Surrogate-model predictions

crystal	functional	remark	result
orthorhombic AuSn4(010)/orthorhombic CuTe(001)	surrogate r²SCAN+rVV10	-	work per unit area to separate the interface into two free surfaces 0.37 J/m^2
tetragonal BaNb4O6(001)/cubic InTe(100)	surrogate r²SCAN+rVV10	-	work per unit area to separate the interface into two free surfaces 1.18 J/m^2
hexagonal Zr(10-11)/cubic Ni3Si(110)	surrogate r²SCAN+rVV10	-	work per unit area to separate the interface into two free surfaces 4.69 J/m^2
cubic LaPt2(110)/cubic Si(110)	surrogate r²SCAN+rVV10	this method failed a lab check: work of separation	work per unit area to separate the interface into two free surfaces 2.98 J/m^2
hexagonal Dy(0001)/trigonal InSiTe3(0001)	surrogate r²SCAN+rVV10	this method failed a lab check: work of separation	work per unit area to separate the interface into two free surfaces 1.94 J/m^2
rhombohedral Ti8C5(01-12)/cubic VN(100)	surrogate r²SCAN+rVV10	-	work per unit area to separate the interface into two free surfaces 2.28 J/m^2
Fm-3m TbAs(100) on P63/mmc Tc(0001)	surrogate r²SCAN+rVV10	-	work per unit area to separate the interface into two free surfaces 2.49 J/m^2
cubic InTe(110)/hexagonal Pd2Si(10-10)	surrogate r²SCAN+rVV10	-	work per unit area to separate the interface into two free surfaces 1.58 J/m^2
rhombohedral AgScO2(0001)/hexagonal BaTiSi3O9(0001)	surrogate r²SCAN+rVV10	-	work per unit area to separate the interface into two free surfaces 1.36 J/m^2
Pd(001) on Ta-ended TaN(10−11) (tungsten carbide structure)	surrogate r²SCAN+rVV10	this method has passed no lab check, and failed one on pairs that react	reversible work per unit area to separate the interface into two free surfaces 5.15 J/m^2
tetragonal Zr9S2(001)/tetragonal TiAl(001)	surrogate r²SCAN+rVV10	-	work per unit area to separate the interface into two free surfaces 3.89 J/m^2
monoclinic Mg3P2O8(011)/monoclinic HfZrO4(102) [ferroelectric hafnia (210)]	surrogate r²SCAN+rVV10	-	work per unit area to separate the interface into two free surfaces 1.24 J/m^2
TaN(11-20) (P-6m2)/tetragonal PdHg(101)	surrogate r²SCAN+rVV10	-	work per unit area to separate the interface into two free surfaces 2.63 J/m^2
hexagonal BaAgP(11-20)/hexagonal Si3N4(10-10)	surrogate r²SCAN+rVV10	-	work per unit area to separate the interface into two free surfaces 1.94 J/m^2
trigonal Sc2C(0001)/cubic TiRu(111)	surrogate r²SCAN+rVV10	-	work per unit area to separate the interface into two free surfaces 3.54 J/m^2
orthorhombic YGe3(010)/cubic YbPd(111)	surrogate r²SCAN+rVV10	-	work per unit area to separate the interface into two free surfaces 2.78 J/m^2
cubic BaSnO3(110)/cubic Li2AgSb(110)	surrogate r²SCAN+rVV10	-	work per unit area to separate the interface into two free surfaces 1.35 J/m^2
interface between Ce(111) and IrSi(011) (MnP structure)	surrogate r²SCAN+rVV10	this method has passed no lab check, and failed one on pairs that react	reversible work per unit area to separate the interface into two free surfaces 3.7 J/m^2
tetragonal Ta5Si3(101)/cubic Co(111)	surrogate r²SCAN+rVV10	-	work per unit area to separate the interface into two free surfaces 4.08 J/m^2
P4/mmm MnAl(001) on Cmcm LaRh(111)	surrogate r²SCAN+rVV10	-	work per unit area to separate the interface into two free surfaces 2.58 J/m^2
tetragonal SrO2(001)/tetragonal Sr4As2O(001)	surrogate r²SCAN+rVV10	-	work per unit area to separate the interface into two free surfaces 0.64 J/m^2
hexagonal Co(0001)/cubic PtIn2(111)	surrogate r²SCAN+rVV10	-	work per unit area to separate the interface into two free surfaces 2.09 J/m^2
tetragonal TiGa3(112)/trigonal SrSb2O6(10-12)	surrogate r²SCAN+rVV10	this method failed a lab check: work of separation	work per unit area to separate the interface into two free surfaces 1.86 J/m^2
cubic YZn(110)/cubic Ac(111)	surrogate r²SCAN+rVV10	-	work per unit area to separate the interface into two free surfaces 1.75 J/m^2
Pm-3m TiTc(100) on P-3m1 PtTe2(0001)	surrogate r²SCAN+rVV10	-	work per unit area to separate the interface into two free surfaces 2.23 J/m^2
hexagonal ThIr5(0001)/hexagonal Mg(0001)	surrogate r²SCAN+rVV10	-	work per unit area to separate the interface into two free surfaces 4.5 J/m^2
hexagonal MoC(10-10)/tetragonal ZnF2(100)	surrogate r²SCAN+rVV10	this method failed a lab check: work of separation	work per unit area to separate the interface into two free surfaces 0.52 J/m^2
hexagonal Dy(10-10)/cubic YPt2(111)	surrogate r²SCAN+rVV10	-	work per unit area to separate the interface into two free surfaces 3.5 J/m^2
tetragonal Mo2N(100)/hexagonal NbGe2(10-10)	surrogate r²SCAN+rVV10	-	work per unit area to separate the interface into two free surfaces 2.9 J/m^2
cubic Nb3Pt(100)/tetragonal Ca3BN3(110)	surrogate r²SCAN+rVV10	this method failed a lab check: work of separation	work per unit area to separate the interface into two free surfaces 2.34 J/m^2
rhombohedral MoS2(0001)/cubic Rb2Se(111)	surrogate r²SCAN+rVV10	-	work per unit area to separate the interface into two free surfaces 0.26 J/m^2
hexagonal Mg(0001)/monoclinic Pt6Si5(001)	surrogate r²SCAN+rVV10	-	work per unit area to separate the interface into two free surfaces 2.64 J/m^2